Q: What does ML-PBEsol give for K1 Nb1 O12 Rb3 Ta3 [P6_322]?
A: The formation enthalpy is -2.7 eV atom⁻¹.

Q: What does ML-HSE06 + spin-orbit coupling give for the InAsP (P fraction 0.25)/AlAsSb (Sb fraction 0.4375) heterojunction, strained to InP (001) (remark: this method failed a lab check)?
A: The barrier height for holes going from InAs0.75P0.25 to AlAs0.5625Sb0.4375 is 0.1 eV.

Task: estimate the ML-r²SCAN result for F12 Hf3 K2 O1 [P-1].
Answer: static dielectric constant κ 9

Task: estimate the ML-r²SCAN result for Ca4 In9 P6 Ru6 [R3m] (remark: without LO-TO splitting).
Answer: top zone-centre optical mode 385 cm⁻¹